Calculated results with some random noise added

approximate r2SCAN run on wurtzite GaN, +3 state of Cr_i, unpaired electrons: 3 finished: migration barrier (within the (0 0 1) plane) = 2 eV
approximate HSE06 run on alpha-Al2O3 [R-3c], complex of a Ti_Al substitution and a H atom at an interstitial site finished: pair binding energy at total charge -2 = 0.58 eV
approximate HSE06 run on HfO2 [Pca21], N_O-Si_Hf pair finished: pair binding energy at total charge +1 = 1.45 eV
approximate HSE06 run on monoclinic ZrO2, nearest-neighbor pair of Sr on the Zr site and Ca on the Zr site (remark: the host may rearrange around Ca_Zr–Sr_Zr(+1); a lower state of Ca_Zr–Sr_Zr(+1) may be missing; the host may rearrange around Ca_Zr(0); the host may rearrange around Sr_Zr(0)) finished: binding energy (positive if they attract) (Ca_Zr(0) + Sr_Zr(0) + h⁺ → Ca_Zr–Sr_Zr(+1)) = 1.99 eV
approximate HSE06 run on ZB InP, complex of the P monovacancy and the Zn-on-In substitution at nearest-neighbour separation finished: complex binding energy with E_F at the valence band's top = 1.38 eV
approximate HSE06 run on HfZrO4 [Pc], Ti occupying one Hf site paired with the Al-on-Zr substitution at nearest-neighbour distance, an ordered alloy (remark: the host may rearrange around Al_Zr–Ti_Hf(+2); the host may rearrange around Al_Zr(+1)) finished: defect-pair binding energy for Al_Zr(+1) + Ti_Hf(+1) → Al_Zr–Ti_Hf(+2) = 0.35 eV
approximate r2SCAN run on 3C-SiC, +1 state of interstitial Ta (remark: r2SCAN's barrier changed by -0.30 eV from the smaller supercell to the larger, so it may not be converged in the cell's size; In r2SCAN, at the lowest form, the triplet lies only +0.33 eV from the closed shell before it relaxes, and it has a path only in the smaller cell) finished: migration enthalpy (in all three dimensions) = 1.45 eV